Machine-learning estimates, not calculations

Compound & Method & Remark & W_sep [J/m2] \\
\hline
Pnnm CaBr2(010) on Pnma PbCl2(100) & surrogate r2SCAN+rVV10 & - & 0.3 \\
Pnma Cd2GeAs4(001) on Fm-3m Cs2TeCl6(100) & surrogate r2SCAN+rVV10 & - & 0.27 \\
Co (100) (Fm-3m)/Bi2MoO6 (110) (Pca2_1) interface & surrogate r2SCAN+rVV10 & this method failed a lab check: work of separation & 1.17 \\
Co2B (110) (I4/mcm)/Nb2B3 (010) (Cmcm) interface & surrogate r2SCAN+rVV10 & - & 5.03 \\